Values estimated by a neural network for materials that may not exist (not first-principles results)

compound	space group	case	method	ionization energy [eV]
AgLuO(SeO4)	C2/c	(100) surface, from the bulk band edges	ML-DFT-r2SCAN	6.1
BAlN₂	Pmc2₁	(102) slab, from the bulk band edges	ML-DFT-HSE06	6.6
Na4FeSbO6	C2	(10-1) surface, from the bulk band edges	ML-DFT-HSE06	5.6
Sr₄OI₆	P6₃mc	(101̄0) slab, from the bulk band edges	ML-DFT-HSE06	6.7